Estimates from a network trained on simulations for real and hypothetical materials (not simulated directly)

Compound & Space group & Method & Crystal binding energy relative to isolated atoms [eV/atom] \\
\hline
Zr$_2$HfO$_6$ & Cm, No. 8 & ML-DFT (r2SCAN) & 7.6 \\
ZrPd$_3$Mg$_2$ & P$\bar{3}$m1, No. 164 & ML-DFT (r2SCAN) & 4.3 \\
Cs7VP4 & Pmn21 & ML-r2SCAN+rVV10 & 2.6 \\
MgZr$_3$O$_2$ & P4/mmm, No. 123 & ML-DFT (r2SCAN) & 5.9 \\
GdCuSb$_2$ & P4/nmm, No. 129 & ML-DFT (r2SCAN) & 4.0 \\
Mg4ScAgS3O3 & Fddd & ML-DFT (r2SCAN) & 4.7 \\
In31MoO32 & I4mm & ML-DFT (r2SCAN) & 4.1 \\
Zn3CuRu8O20 & Pmmm & ML-DFT (r2SCAN) & 4.8 \\